Estimates, from a fitted model

For each compound: ML-estimated volume per atom [Å³]; ML-estimated thermal conductivity [W/mK]; ML-estimated Young's modulus [GPa]; ML-estimated formation enthalpy [eV/atom]; ML-estimated Debye temperature Θ_D [K]
Pt₃Zn₈ | 14.77 55 128 -0.41 282
Ho₂MgSi₂ [P4/mbm] | 21.2 17.0 152 -0.75 388
LuNiO₂ | 12.51 9.1 145 -2.6 330
La6Zn23Au | 19.53 17.9 97 -0.36 277
Ca₂ZnCu₂Se₂O₂ | 15.77 1.88 99 -1.7 288
KHPdO3 | 13.75 2.61 55 -1.0 294
SnPtCl₆ [R3̄m] | 26.1 1.40 22.4 -0.9 161
MgPd(H₂C)₂ | 9.87 4.71 48.0 -0.10 348
Fe17O3Sm2 | 12.96 11.2 166 -0.48 362
CsScBP₂HO₉ [P1̄] | 13.09 2.18 82 -2.7 434
Cs₂TaAgSe₄ | 35.2 0.57 17.0 -1.1 116
Hg₄P₆ON₁₂ | 12.63 5.4 156 -0.34 408
Na₂CoCl₄ | 22.7 1.30 28.9 -1.7 249
Ge2.82Nd0.18Pd2 | 17.02 12.4 102 -0.45 263
C₁₀H₅Cl₄NSe₂ [P2₁] | 14.89 1.93 12.7 0.03 198
NdCoN₃ | 12.83 6.5 156 -0.56 400
GdMnMo₂O₈ | 14.36 2.08 88 -2.5 343
Hf₀.₀₉Ce₀.₉₁O₂ | 13.33 8.1 217 -3.8 445
Ba₂CaZnAl₂F₁₄ | 12.95 1.45 81 -3.9 367
Na₂InNiF₇ | 13.07 1.91 65 -2.7 360
SiAgNO | 12.85 3.56 123 -1.3 402
Fe₁₆SiC₄ | 10.23 7.6 199 -0.01 438
Tc₆HI₁₁ | 31.9 1.10 23.1 -0.16 121
Sr₂SmTaO₆ | 14.50 2.10 179 -3.4 411